Surrogate-model predictions

{"compound": "orthorhombic perovskite SrNbO3(010)/ε-Ni3N(10-11) stack", "method": "ML-estimated r2SCAN+rVV10", "work of separation [J/m²]": 3.03}
{"compound": "L12 TmIn3(110)/tetragonal Ni3P(100) stack", "method": "ML-estimated r2SCAN+rVV10", "work of separation [J/m²]": 2.82}
{"compound": "I41md TaAs(103) on I4/mcm W5Si3(100)", "method": "ML-estimated r2SCAN+rVV10", "work of separation [J/m²]": 2.3}
{"compound": "P6/mmm ThNi2(10-11) on Pm-3m Ti3AlC(111)", "method": "ML-estimated r2SCAN+rVV10", "work of separation [J/m²]": 3.77}
{"compound": "Fm-3m Al(111) on P6/mmm NbAu2(10-11)", "method": "ML-estimated r2SCAN+rVV10", "work of separation [J/m²]": 2.96}
{"compound": "cubic CoSi2(110)/tetragonal CoPt(001) stack", "method": "ML-estimated r2SCAN+rVV10", "work of separation [J/m²]": 4.26}
{"compound": "NiAl(110) coating on N-terminated Ta2N(11−21)", "method": "ML-estimated r2SCAN+rVV10", "remark": "this method has passed no lab check, and failed one on pairs that react", "work of separation [J/m²]": 2.51}
{"compound": "Pb(001) on KCl(001) (rock salt structure)", "method": "ML-estimated r2SCAN+rVV10", "remark": "this method failed a lab check: a work of adhesion's change between two substrates", "work of separation [J/m²]": 0.23}